## PbSn on top of amorphous alumina
ML-r2SCAN meta-GGA results
remark: a learned potential made the glass; this method failed a lab check
gate electrode EWF: 4.20 eV

## largely disordered Zr3La on top of amorphous alumina
ML-r2SCAN meta-GGA results
remark: a learned potential made the glass; this method failed a lab check
gate electrode EWF: 3.40 eV

## crystalline Ta3MoN4 on top of amorphous alumina
ML-r2SCAN meta-GGA results
remark: a learned potential made the glass; this method failed a lab check
gate electrode EWF: 5.09 eV

## Sn3Hf on amorphous HfO2
ML-r2SCAN meta-GGA results
remark: a learned potential made the glass; this method failed a lab check
gate electrode EWF: 3.97 eV

## RuTi on top of amorphous zirconia, with 7 interfacial O atoms per nm²
ML-r2SCAN meta-GGA results
remark: a learned potential made the glass; this method failed a lab check
gate electrode EWF: 3.96 eV

## largely disordered scandium on top of amorphous zirconia
ML-r2SCAN meta-GGA results
remark: a learned potential made the glass; this method failed a lab check
gate electrode EWF: 3.51 eV

## crystalline Hf3WC4 on amorphous ZrO2 with 4.5 O/nm² between them
ML-r2SCAN meta-GGA results
remark: a learned potential made the glass; this method failed a lab check
gate electrode EWF: 3.61 eV

## largely disordered Sc3V on amorphous ZrO2
ML-r2SCAN meta-GGA results
remark: a learned potential made the glass; this method failed a lab check
gate electrode EWF: 3.51 eV